an ML model of a dielectric-dependent hybrid with spin–orbit coupling gives the junction between SrZrO3 and Ba0.5Sr0.5Hf0.25Ti0.75O3 on YInO3(001) (remark: this method failed a lab check) a valence band offset ΔEv (positive if lower in the second layer) of -0.68 eV.
an ML model of a dielectric-dependent hybrid with spin–orbit coupling predicts that the junction between LaY0.5Al0.5O3 and BaZrO3 on SrZr0.75Sn0.25O3(001) (remark: this method failed a lab check) has a valence band offset ΔEv (positive if lower in the second layer) of 0.36 eV.
an ML model of a dielectric-dependent hybrid with spin–orbit coupling gives β-AlIn0.25Ga0.75O3/β-Al0.5In0.5GaO3 on β-Ga2O3(010) (remark: this method failed a lab check) a valence band offset ΔEv (positive if lower in the second layer) of -0.29 eV.
an ML model of a dielectric-dependent hybrid with spin–orbit coupling predicts that the junction between β-Al0.5In0.25Ga1.25O3 and β-AlGa0.75In0.25O3 on β-AlIn0.25Ga0.75O3(001) (remark: this method failed a lab check) has a valence band offset ΔEv (positive if lower in the second layer) of 0.21 eV.
an ML model of a dielectric-dependent hybrid with spin–orbit coupling gives β-In0.25Ga1.75O3/β-AlGaO3 on β-Al0.75Ga1.25O3(−201) (remark: this method failed a lab check) a valence band offset ΔEv (positive if lower in the second layer) of 0.40 eV.
an ML model of a dielectric-dependent hybrid with spin–orbit coupling predicts that the junction between β-In0.5Al0.5GaO3 and β-Ga1.25Al0.75O3 on β-Al0.5In0.25Ga1.25O3(010) (remark: this method failed a lab check) has a valence band offset ΔEv (positive if lower in the second layer) of 0.18 eV.
an ML model of a dielectric-dependent hybrid with spin–orbit coupling gives the junction between La0.5Bi0.5Al0.75In0.25O3 and Ag0.5K0.5SbO3 on NaTaO3(001) (remark: this method failed a lab check) a valence band offset ΔEv (positive if lower in the second layer) of -0.01 eV.
an ML model of a dielectric-dependent hybrid with spin–orbit coupling gives the junction between Bi0.5Y0.5InO3 and SrHf0.5Zr0.5O3 on AgNbO3(001) (remark: this method failed a lab check) a valence band offset ΔEv (positive if lower in the second layer) of 1.34 eV.
an ML model of a dielectric-dependent hybrid with spin–orbit coupling gives the junction between KTaO3 and SrZrO3 on LaScO3(001) (remark: this method failed a lab check) a valence band offset ΔEv (positive if lower in the second layer) of 0.43 eV.
an ML model of a dielectric-dependent hybrid with spin–orbit coupling predicts that the junction between β-AlGa0.75In0.25O3 and β-Ga1.5In0.5O3 on β-Al0.75In0.5Ga0.75O3(010) (remark: this method failed a lab check) has a valence band offset ΔEv (positive if lower in the second layer) of -0.09 eV.
an ML model of a dielectric-dependent hybrid with spin–orbit coupling gives the junction between β-Ga2O3 and β-Ga1.75Al0.25O3 on β-Al0.75In0.5Ga0.75O3(010) (remark: this method failed a lab check) a valence band offset ΔEv (positive if lower in the second layer) of -0.03 eV.
an ML model of a dielectric-dependent hybrid with spin–orbit coupling gives the junction between β-Ga2O3 and β-Ga1.75Al0.25O3 on β-Al0.5Ga1.5O3(001) (remark: this method failed a lab check) a valence band offset ΔEv (positive if lower in the second layer) of 0.00 eV.
an ML model of a dielectric-dependent hybrid with spin–orbit coupling gives the junction between KNbO3 and NaNb0.25Ta0.75O3 on SrTiO3(001) (remark: this method failed a lab check) a valence band offset ΔEv (positive if lower in the second layer) of 0.23 eV.
an ML model of a dielectric-dependent hybrid with spin–orbit coupling predicts that the junction between K0.5Na0.5Nb0.75Sb0.25O3 and CaGe0.5Sn0.5O3 on BaZr0.5Sn0.5O3(001) (remark: this method failed a lab check) has a valence band offset ΔEv (positive if lower in the second layer) of 0.41 eV.
an ML model of a dielectric-dependent hybrid with spin–orbit coupling gives the junction between KNb0.25Ta0.75O3 and KNbO3 on CaSnO3(001) (remark: this method failed a lab check) a valence band offset ΔEv (positive if lower in the second layer) of -0.15 eV.
an ML model of a dielectric-dependent hybrid with spin–orbit coupling predicts that β-Al0.25In0.25Ga1.5O3/β-Al0.5Ga1.5O3 on β-Al0.75Ga1.25O3(001) (remark: this method failed a lab check) has a valence band offset ΔEv (positive if lower in the second layer) of 0.04 eV.
an ML model of a dielectric-dependent hybrid with spin–orbit coupling predicts that the junction between SrSnO3 and LaScO3 on NaTa0.5Sb0.5O3(001) (remark: this method failed a lab check) has a valence band offset ΔEv (positive if lower in the second layer) of -0.88 eV.
an ML model of a dielectric-dependent hybrid with spin–orbit coupling predicts that the junction between β-Ga1.5In0.5O3 and β-In0.25Al0.75GaO3 on β-Al0.25Ga1.75O3(−201) (remark: this method failed a lab check) has a valence band offset ΔEv (positive if lower in the second layer) of 0.28 eV.
an ML model of a dielectric-dependent hybrid with spin–orbit coupling gives the junction between SrTiO3 and Ca0.5Ba0.5TiO3 on KNbO3(001) (remark: this method failed a lab check) a valence band offset ΔEv (positive if lower in the second layer) of 0.08 eV.
an ML model of a dielectric-dependent hybrid with spin–orbit coupling predicts that the junction between β-AlGaO3 and β-Ga0.5Al1.5O3 on β-Al1.25Ga0.75O3(010) (remark: this method failed a lab check) has a valence band offset ΔEv (positive if lower in the second layer) of 0.14 eV.
an ML model of a dielectric-dependent hybrid with spin–orbit coupling predicts that the junction between NaNbO3 and KTaO3 on KNbO3(001) (remark: this method failed a lab check) has a valence band offset ΔEv (positive if lower in the second layer) of 0.23 eV.
an ML model of a dielectric-dependent hybrid with spin–orbit coupling gives the junction between β-Al1.5In0.25Ga0.25O3 and β-In0.5Al0.5GaO3 on β-Al0.25In0.25Ga1.5O3(010) (remark: this method failed a lab check) a valence band offset ΔEv (positive if lower in the second layer) of -0.38 eV.
an ML model of a dielectric-dependent hybrid with spin–orbit coupling predicts that the junction between β-Al0.25In0.5Ga1.25O3 and β-Ga1.75In0.25O3 on β-Al0.5In0.5GaO3(010) (remark: this method failed a lab check) has a valence band offset ΔEv (positive if lower in the second layer) of 0.13 eV.
an ML model of a dielectric-dependent hybrid with spin–orbit coupling predicts that the junction between Na0.5K0.5NbO3 and YScO3 on YInO3(001) (remark: this method failed a lab check) has a valence band offset ΔEv (positive if lower in the second layer) of 0.19 eV.